Estimates, from a fitted model

Each compound, then its ML-estimated volume per atom V₀ [Å³]
OsMnTiBaO₆: 12.3
Sn0.05Ba0.95S3: 25
VHoGe: 19.2
YbSi₈Ru₄: 14.4
TbKSe₂: 29
Cr₅TiP₃ [P2₁/m]: 12.4
KFeH₂C₃O₇: 12.7
MoH₂Si₂LiO₃: 12.2
Au₂Al: 16.1
Ag₃TlNaSbS₂F₆: 17.6
InMgPr: 27
Sb₅F₆: 20
CsAsPtSe3: 30
TcCsBrClO₄: 24
Mg₃Cs₁₄C₁₂O₁₆: 21
AsK₀.₈O₉Rb₀.₂W₂: 14.5